ML estimates for possibly hypothetical materials (not first-principles results)

- GaAu₂Si₃ (space group Pn3̄m): ML-r²SCAN interband imaginary permittivity ε″ at 0.5 eV 44.2
- In₃NiY₂ (space group Pmm2): ML-r²SCAN interband imaginary permittivity ε″ at 0.5 eV 40.3
- Cu₄HfAl₂Si₄ (space group Immm): ML-r²SCAN interband imaginary permittivity ε″ at 0.5 eV 49
- Pd₈BiIn₃Ti₈ (space group P3̄m1): ML-r²SCAN interband imaginary permittivity ε″ at 0.5 eV 63
- Fe₆Ba (space group I4₁/a): ML-r²SCAN interband imaginary permittivity ε″ at 0.5 eV 62
- LiMn5Te6 (space group P-31m): ML-r²SCAN interband imaginary permittivity ε″ at 0.5 eV 7.6
- Al₃Co₄Sc (space group P4/mmm): ML-r²SCAN interband imaginary permittivity ε″ at 0.5 eV 28.9
- BiPd₁₂Y₃ (space group P4/mmm): ML-r²SCAN interband imaginary permittivity ε″ at 0.5 eV 42.0